Estimated by a model fitted to DFT

* Cu2CdSiTe4(001) [I-42m] covered by AlSb(100) [F-43m]: estimated r²SCAN+rVV10 work of separation 1.52 J/m2
* SrTl(111) [Pm-3m] covered by Mn5Ge3(10-10) [P63/mcm]: estimated r²SCAN+rVV10 work of separation 1.58 J/m2
* P63/mmc Sr(10-11) on P4/nmm TmOI(001): estimated r²SCAN+rVV10 (remark: this method failed a lab check: work of separation) work of separation 0.77 J/m2
* MoO3(100) [Pnma] covered by Zn(10-10) [P63/mmc]: estimated r²SCAN+rVV10 (remark: this method failed a lab check: work of separation) work of separation 0.67 J/m2
* SiO2(101) [P41212] covered by YNi2(111) [Fd-3m]: estimated r²SCAN+rVV10 (remark: this method failed a lab check: work of separation) work of separation 3.52 J/m2
* Pm-3m MgPd(100) on Fm-3m Th(111): estimated r²SCAN+rVV10 work of separation 3.54 J/m2
* Ta2B(001) [I4/mcm] covered by PtSn(10-10) [P63/mmc]: estimated r²SCAN+rVV10 work of separation 3.07 J/m2
* Au(111) [Fm-3m] covered by Pd2B(101) [Pnnm]: estimated r²SCAN+rVV10 work of separation 2.59 J/m2
* SrGd2O4(001) [Pnma] covered by TiAl3(112) [I4/mmm]: estimated r²SCAN+rVV10 (remark: this method failed a lab check: work of separation) work of separation 1.35 J/m2
* Ge(110) [Fd-3m] covered by In(110) [I4/mmm]: estimated r²SCAN+rVV10 (remark: this method failed a lab check: work of separation) work of separation 1.58 J/m2
* ScF3(100) [Pm-3m] covered by CaSe(100) [Fm-3m]: estimated r²SCAN+rVV10 work of separation 0.43 J/m2
* P63/mmc V2GaC(0001) on P3112 V6C5(0001): estimated r²SCAN+rVV10 work of separation 6.83 J/m2